Estimates, from a fitted model

ML-estimated volume per atom [Å³]
CePt₃ 17.79
RuSF₈ 14.11
AlLu₅S₉ 22.2
La₂CCl₂ 25.7
TbP₂Rh₂ 15.53
Bi₂CdCl₁₂ 29.4
KNbAs₂O₈ [C2/m] 15.45
Lu₃Ga₅O₁₂ 11.35